| Crystal | Space group | Functional | Remark | Result |
|---|---|---|---|---|
| (110)-oriented Ga2Sn2Te surface | F-43m | ML-DFT-r2SCAN | - | work function 4.40 eV |
| SrF2·6H2O | P321 | ML-r²SCAN and r²SCAN+rVV10 | - | static permittivity 6.01 |
| SiO2(101) (α-cristobalite type)/NiAl(110) interface | - | ML-r²SCAN+rVV10 | this method failed a lab check | work of separation 0.23 J/m² |
| tetragonal Y2BiO2(103)/cubic Li2S(110) stack | - | ML-r²SCAN+rVV10 with HSE06 band edges | this method failed a lab check | electron barrier 1.62 eV |
| glassy NbON (35.9 at.% Nb, 12.8 at.% O and 51.3 at.% N) | - | ML-r²SCAN with HSE06's shift | a learned potential made the glass; this method failed a lab check | predicted Tauc gap 2.70 eV |
| UOBr | C2/m | ML-r²SCAN+rVV10 | - | hole mass 14.6 m_e |
| Sc2TaRh3 | P63/mmc | ML-DFT-r2SCAN | - | energy of formation -0.80 eV/atom |
| (101)-oriented BaNbN2 surface | Pnma | ML-DFT-r2SCAN | - | work function 1.85 eV |